Estimates for ideal, clean interfaces

{"compound": "V3B4(110)/PbS(100) junction", "method": "ML-r2SCAN+rVV10", "remark": "this method failed a lab check: work of separation", "ideal work of separation (W_sep) [J/m2]": 1.7}
{"compound": "Tc(0001)/ScAl3(111) junction", "method": "ML-r2SCAN+rVV10", "ideal work of separation (W_sep) [J/m2]": 4}
{"compound": "Ta(100)/Pt(100) junction", "method": "ML-r2SCAN+rVV10", "ideal work of separation (W_sep) [J/m2]": 5.8}
{"compound": "Ti5Si3(10-10)/PdGa(100) junction", "method": "ML-r2SCAN+rVV10", "ideal work of separation (W_sep) [J/m2]": 3.4}
{"compound": "IrGe(001)/HfSi2(021) junction", "method": "ML-r2SCAN+rVV10", "ideal work of separation (W_sep) [J/m2]": 3}
{"compound": "Nb2Se(001)/GeS(100) junction", "method": "ML-r2SCAN+rVV10", "remark": "this method failed a lab check: work of separation", "ideal work of separation (W_sep) [J/m2]": 0.6}
{"compound": "WB(112)/ThSe(100) junction", "method": "ML-r2SCAN+rVV10", "ideal work of separation (W_sep) [J/m2]": 2.4}
{"compound": "VTc(111)/NbTe2(20-1) junction", "method": "ML-r2SCAN+rVV10", "ideal work of separation (W_sep) [J/m2]": 2.1}
{"compound": "NbAs2(10-1)/NbB2(0001) junction", "method": "ML-r2SCAN+rVV10", "ideal work of separation (W_sep) [J/m2]": 3.4}
{"compound": "CuAu(001)/Pd4Se(100) junction", "method": "ML-r2SCAN+rVV10", "ideal work of separation (W_sep) [J/m2]": 3.9}
{"compound": "P4/mmm FePt(101) on Fd-3m Ge(111)", "method": "ML-r2SCAN+rVV10", "remark": "this method failed a lab check: work of separation", "ideal work of separation (W_sep) [J/m2]": 2.2}
{"compound": "Mo2N(100)/AgLaOS(001) junction", "method": "ML-r2SCAN+rVV10", "remark": "this method failed a lab check: work of separation", "ideal work of separation (W_sep) [J/m2]": 1.8}
{"compound": "Fe(110)/Sn(110) junction", "method": "ML-r2SCAN+rVV10", "ideal work of separation (W_sep) [J/m2]": 2.6}
{"compound": "Sr(001)/Mo-ended Mo3Si(110)", "method": "ML-r2SCAN+rVV10", "remark": "this method has passed no lab check, and failed one on pairs that react", "separation work [J/m2]": 2.3}
{"compound": "P63/mmc NiSb(10-11) on R-3 Ba2BiSbO6(01-12)", "method": "ML-r2SCAN+rVV10", "remark": "this method failed a lab check: work of separation", "ideal work of separation (W_sep) [J/m2]": 1.1}
{"compound": "Pt(100)/triclinic HfZrO4(101) [baddeleyite (-101)] junction", "method": "ML-r2SCAN+rVV10", "remark": "this method failed a lab check: work of separation", "ideal work of separation (W_sep) [J/m2]": 1.6}
{"compound": "P63/mmc K3Sb(10-10) on R-3m SrNiF6(11-20)", "method": "ML-r2SCAN+rVV10", "ideal work of separation (W_sep) [J/m2]": 1.9}
{"compound": "Zr3O(10-11)/Ti2GaN(0001) junction", "method": "ML-r2SCAN+rVV10", "ideal work of separation (W_sep) [J/m2]": 3.2}
{"compound": "Ag(001)/RhSi(001)", "method": "ML-r2SCAN+rVV10", "remark": "this method has passed no lab check, and failed one on pairs that react", "separation work [J/m2]": 2.1}
{"compound": "NbB(010)/K2PdCl6(110) junction", "method": "ML-r2SCAN+rVV10", "remark": "this method failed a lab check: work of separation", "ideal work of separation (W_sep) [J/m2]": 2.5}
{"compound": "Sc(0001) on TiAl-ended Ti3AlC(111) (antiperovskite structure)", "method": "ML-r2SCAN+rVV10", "remark": "this method has passed no lab check, and failed one on pairs that react", "separation work [J/m2]": 3.3}
{"compound": "I4/mmm Hf3Te2(001) on P-4m2 AlGaAs2(112) [zincblende (110)]", "method": "ML-r2SCAN+rVV10", "remark": "this method failed a lab check: work of separation", "ideal work of separation (W_sep) [J/m2]": 0.3}
{"compound": "CuAu3(100)/ThCl4(001) junction", "method": "ML-r2SCAN+rVV10", "remark": "this method failed a lab check: work of separation", "ideal work of separation (W_sep) [J/m2]": 0.5}
{"compound": "W2C(010)/V6Si5(010) junction", "method": "ML-r2SCAN+rVV10", "ideal work of separation (W_sep) [J/m2]": 4.8}
{"compound": "I41/amd Sn(110) on Pnma PtSi(011)", "method": "ML-r2SCAN+rVV10", "ideal work of separation (W_sep) [J/m2]": 1.5}
{"compound": "YH2(111)/AcH2(111) junction", "method": "ML-r2SCAN+rVV10", "ideal work of separation (W_sep) [J/m2]": 0.8}
{"compound": "Co(0001) on Cu2O(111) (cuprite structure)", "method": "ML-r2SCAN+rVV10", "remark": "this method failed a lab check: a work of adhesion's change between two substrates", "separation work [J/m2]": 2.3}
{"compound": "Co2MnSi(110)/NdScO3(100) junction", "method": "ML-r2SCAN+rVV10", "remark": "this method failed a lab check: work of separation", "ideal work of separation (W_sep) [J/m2]": 1.7}
{"compound": "R-3m MoB2(10-14) on Pm-3m CsCl(110)", "method": "ML-r2SCAN+rVV10", "remark": "this method failed a lab check: work of separation", "ideal work of separation (W_sep) [J/m2]": 0.6}
{"compound": "Rb2Te(111)/4H SiC(0001)A junction", "method": "ML-r2SCAN+rVV10", "ideal work of separation (W_sep) [J/m2]": 1.2}
{"compound": "MoP(10-10)/hexagonal CdSe(11-20) junction", "method": "ML-r2SCAN+rVV10", "remark": "this method failed a lab check: work of separation", "ideal work of separation (W_sep) [J/m2]": 0.8}
{"compound": "P63/mmc V2AlC(10-10) on P63/mmc MoSe2(0001)", "method": "ML-r2SCAN+rVV10", "remark": "this method failed a lab check: work of separation", "ideal work of separation (W_sep) [J/m2]": 0.6}